README: all listed values are machine-learned estimates of what the stated method would give and should not be cited as calculations or measurements. Some random noise has been added.

The surrogate DFT-r2SCAN result for the dopant segregation energy (positive if the dopant prefers the semiconductor interior to every interface site) of Cu₃Se₂ on Si(110) with substitutional Te on the Si site at the interface (remark: an idealized interface) is -2.28 eV.
Within surrogate DFT-r2SCAN, the segregation energy (final minus initial energy as the dopant leaves the semiconductor interior for the best interface site) for the vanadium interstitial at the plane of contact between Zr₅Ge₃ and SiGe(110) (remark: an idealized interface) comes to -1.93 eV.
The segregation energy (dopant energy at the best interface site minus that inside the semiconductor) obtained with surrogate DFT-r2SCAN for a single Co interstitial at the buried interface of Os-covered Si(111) (remark: an idealized interface) is -2.5 eV.
Within surrogate DFT-r2SCAN, the interfacial segregation energy (energy at the preferred interface site, taking the semiconductor interior as zero) for a single Sn atom replacing Si at the interface of Re on Si(111) (remark: an idealized interface) comes to -0.2 eV.
Within surrogate DFT-r2SCAN, the interfacial segregation energy (energy at the preferred interface site, taking the semiconductor interior as zero) for an interstitial Zn atom at the interface that Si(001) forms with Pt₂Ge (remark: an idealized interface) comes to -2.5 eV.
In surrogate DFT-r2SCAN, the best-site segregation energy associated with a substitutional P atom at the boundary between Si(111) and a film of Nb₃In (relaxed from COD 1538629) (remark: an idealized interface) is -0.83 eV.
As for the N interstitial at the interface of Si(111) with an overlayer of ErS (remark: an idealized interface), the interface segregation energy (lowest-energy interface site minus semiconductor bulk site) with surrogate DFT-r2SCAN comes out at -2.0 eV.
For an interface between TiGe₂ and SiGe(001) containing a single O interstitial (remark: an idealized interface), we find the surrogate DFT-r2SCAN dopant segregation energy to be about -1.9 eV.
Our surrogate DFT-r2SCAN estimate of the interfacial segregation energy for an extra Sc atom between lattice sites located at the Si(001)/EuSi₂ boundary (remark: an idealized interface) is -2.4 eV.
The surrogate DFT-r2SCAN functional places the segregation energy (negative when the best interface site is more stable than a site inside the semiconductor) for the Ta_i defect in the interfacial region of Cr₃Si (A15)/Si(001) (remark: an idealized interface) at -3.4 eV.
Next is Ni at an interstitial site at the interface of Pb on Si(110) (remark: an idealized interface), where surrogate DFT-r2SCAN puts the segregation energy (best interface site versus semiconductor bulk, negative values favour pile-up) at about -0.8 eV.
The surrogate DFT-r2SCAN interfacial segregation energy for Cu at an interstitial site at an interface site in the Zr₅Ge₃/SiGe(001) stack (remark: an idealized interface) is -1.6 eV.
Next is an interstitial vanadium atom at the interface that Ge(001) forms with Hf (hcp) (remark: an idealized interface), where surrogate DFT-r2SCAN puts the segregation energy per dopant atom at about -3.05 eV.
The surrogate DFT-r2SCAN functional places the bulk-to-interface segregation energy for Se at a site normally held by Si at the interface between CaGe₂ and Si(111) (remark: an idealized interface) at -1.52 eV.
The surrogate DFT-r2SCAN functional places the segregation energy (final minus initial energy as the dopant leaves the semiconductor interior for the best interface site) for an interstitial vanadium atom where Zr₃In meets Si(001) (remark: an idealized interface) at about -2.43 eV.
The predicted interface segregation energy (referenced to the dopant inside the semiconductor, negative if the best interface site attracts it) for one Ni atom in an interstitial position at the buried interface of LaGe-covered Si(110) (remark: an idealized interface), using surrogate DFT-r2SCAN, is -1.93 eV.
Question: For a substitutional Al atom located at the SiGe(001)/Y₂In boundary (remark: an idealized interface), what is the interfacial dopant segregation energy in surrogate DFT-r2SCAN? Answer: -1.08 eV.
